Properties predicted by machine learning (not first-principles results):

Compound & Space group & System & Method & Remark & Result \\
\hline
a-SiO₂/a-HfO₂ heterostructure with a ternary oxide interlayer of 50 cation% Ag and 50 cation% W & - & - & ML-r²SCAN & a learned potential made the glass; this method failed a lab check; the HfO2 is largely crystalline & threshold shift -0.679 V \\
hexagonal Ru & P6₃/mmc, No. 194 & V as a dilute alloying solute & ML-r²SCAN & - & heat of solution from its element -0.66 eV \\
tetragonal Zr₅Fe₂Pd & I4/mcm, No. 140 & neutral Pd monovacancy (VPd), Pd-rich & ML-r²SCAN & - & defect formation energy 2.94 eV \\
MoV/amorphous ZrO₂ gate stack, with 4.5 O/nm² at the interface & - & - & ML-r²SCAN & a learned potential made the glass & unrelaxed work of separation 3.26 J/m² \\